Estimated by a model fitted to DFT

compound & symmetry & case & functional & remark & result \\
\hline
zinc-blende InP & - & Mg replacing an In atom next to a Nb_In substitution & ML-HSE06 & shallow levels aren't counted & ε(0/-1) measured down from the conduction band edge 0.05 eV \\
2H-MoS2 & P63/mmc & substitutional Ga on the Mo sublattice paired with substitutional W on the Mo sublattice & ML-predicted HSE06 & shallow levels aren't counted & -1/-2 level below the conduction band minimum 0.89 eV \\
monoclinic ZrO2 & P21/c & Li_Zr-Mo_Zr pair & ML-HSE06 & shallow levels aren't counted & distance of the -2/-3 level below the conduction band 1.27 eV \\
α-Al2O3 & - & Ge_Al-Se_O complex & estimated HSE06 & shallow levels aren't counted & transition level below conduction band (+1/-1) 2.57 eV \\
Cu2O & Pn-3m & Nb substituting for Cu and Ni on the Cu sublattice side by side & surrogate HSE06 & shallow levels aren't counted & distance of the +2/+1 level below the conduction band 1.4 eV \\
cubic Sc2O3 & Ia-3 & nearest-neighbor pair of a Mn_Sc substitution and Al on the Sc site & ML-predicted HSE06 & shallow levels aren't counted & depth of the -1/-2 level below the CBM 1.06 eV \\
wurtzite GaN & P63mc & nearest-neighbour pair of interstitial Be and interstitial Ga & ML-predicted HSE06 & shallow levels aren't counted & +3/+2 transition level relative to the CBM (downward) 0.69 eV \\
3C-SiC & - & interstitial F next to interstitial Fe & surrogate HSE06 & shallow levels aren't counted & +1/0 thermodynamic level below the CBM 1.17 eV \\